We used a machine-learned model to estimate what the named method would give for every value below; these are not calculations or measurements. Some random noise has been added.

In this work, the binding energy (drop in energy from two distant neutral defects to one neutral pair) for a defect pair in SiGe, ordered as zinc blende (the real alloy is random) with Pd substituting for Si next to a single F interstitial at the ML-HSE06 level is 1.11 eV.
For reference, the ML-HSE06 pair stabilization energy (energy saved by combining two neutral defects into a neutral complex) for one Li atom in place of a host Ge atom directly beside a single Cr atom replacing Si in SiGe is about 2.21 eV.
The binding energy (separated minus paired, all defects neutral) obtained with ML-HSE06 for a single Sn atom replacing Si directly beside one Y atom in place of a host Si atom in SiGe is -0.05 eV.
Within the ML-HSE06 approximation, the trap binding energy (last interstitial only, all species neutral, positive if trapped) for the complex formed when one Na atom in an interstitial position joins a complex of one vacancy and four C on adjoining lattice sites in Ge takes the value 3.8 eV.
Entry for a vacancy decorated with one P on adjacent substitutional sites in Si with Cr at an interstitial site attached: ML-HSE06 trap binding energy (last interstitial only, all species neutral, positive if trapped) = 3.5 eV.
The table lists the ML-HSE06 neutral-pair binding energy (positive when the pair is more stable than its separate neutral parts) for Mo at an interstitial site and the Bi-on-Si substitution side by side in Si as 0.0 eV.
Property: complex binding energy (sum of the two neutral formation energies minus that of the neutral pair); system: Co at a site normally held by Ge with a single Ba atom replacing Ge as its nearest neighbour in germanium; ML-HSE06 value: 1.20 eV.
For reference, the ML-HSE06 pair binding energy for a defect pair in SiGe (F-43m) with a single W atom replacing Ge next to the S interstitial (remark: all defects neutral) is about 1.4 eV.
If you need the binding energy (cost of moving the two defects far apart, all species neutral) for a single P atom replacing Si next to vanadium substituting for Ge in SiGe, ML-HSE06 gives 1.3 eV.
Density functional theory with ML-HSE06 puts the binding energy (neutral pair relative to its separate neutral parts, positive if bound) for a single Pt atom replacing Ge in the first coordination shell of a single B atom replacing Si in SiGe (F-43m) at 0.00 eV.
The neutral-pair binding energy that ML-HSE06 assigns to Br on a host lattice site directly beside the As_Ge substitutional defect in Ge (Fd-3m) is 1.2 eV.
The total vacancy-dopant binding energy that ML-HSE06 assigns to a vacancy decorated with one P and three Ga on adjacent substitutional sites in silicon (remark: all defects neutral) is 5.4 eV.
Q: What is the ML-HSE06 binding energy (cost of moving the two defects far apart, all species neutral) for Sc occupying one Si site directly beside one F atom in an interstitial position in SiGe, ordered as zinc blende (the real alloy is random)? A: 1.7 eV.
Entry for SiGe, ordered as zinc blende (the real alloy is random) with interstitial Na sitting right next to substitutional Au on the Si site: ML-HSE06 defect binding energy (pair and separate parts all uncharged, positive means bound) = about 1.3 eV.
The trapping energy (energy released when the neutral cluster binds one more neutral interstitial) for an interstitial Ni atom trapped by the PV complex in silicon, according to ML-HSE06, is 3.8 eV.
ML-HSE06 defect-defect binding energy for Co at a site normally held by Si and one Co atom in an interstitial position side by side in SiGe, ordered as zinc blende (the real alloy is random) (remark: all defects neutral): 1.6 eV.
Note that the ML-HSE06 defect-defect binding energy for Pt substituting for Ge paired with one Ta atom in an interstitial position at nearest-neighbour distance in germanium (remark: all defects neutral) is 1.78 eV.
